Estimated by a model fitted to DFT

1. Pd(001) on V-ended VB2(0001) (aluminium diboride structure): surrogate r2SCAN+rVV10 (remark: this method has passed no lab check, and failed one on pairs that react) ideal work of separation 5.62 J/m^2
2. SrMg(100) grown on Nb3B4(001): surrogate r2SCAN+rVV10 ideal work of separation 2.54 J/m^2
3. LaPd3(111) grown on PtCoO2(0001): surrogate r2SCAN+rVV10 ideal work of separation 4.42 J/m^2
4. Pd3B(001) grown on molybdenum(110): surrogate r2SCAN+rVV10 ideal work of separation 4.26 J/m^2
5. Pnma NiGe(011) on Pnma TiSi(001): surrogate r2SCAN+rVV10 ideal work of separation 2.2 J/m^2
6. yttrium tetraboride (100) grown on tantalum(110): surrogate r2SCAN+rVV10 ideal work of separation 3.15 J/m^2
7. Y5Ge3(0001) grown on lanthanum oxyselenide (0001): surrogate r2SCAN+rVV10 (remark: this method failed a lab check: work of separation) ideal work of separation 1.5 J/m^2
8. Y3Ge4(001) grown on Bi2Al4O9(010): surrogate r2SCAN+rVV10 (remark: this method failed a lab check: work of separation) ideal work of separation 0.84 J/m^2
9. bismuth(0001) grown on thallium hexachloroplatinate (111): surrogate r2SCAN+rVV10 (remark: this method failed a lab check: work of separation) ideal work of separation 0.39 J/m^2
10. P6422 TaSi2(0001) on Fm-3m YP(100): surrogate r2SCAN+rVV10 ideal work of separation 2.25 J/m^2
11. tungsten diboride (0001) grown on PrHg(110): surrogate r2SCAN+rVV10 ideal work of separation 3.04 J/m^2
12. HfIr3(100) grown on calcium iodide (0001): surrogate r2SCAN+rVV10 (remark: this method failed a lab check: work of separation) ideal work of separation 0.53 J/m^2